Estimated by a model fitted to DFT

formula & theory & W_sep [J/m^2] \\
\hline
cubic GaSb(100) on rhombohedral RbNdS2(10-14) & ML-estimated r2SCAN+rVV10 & 0.6 \\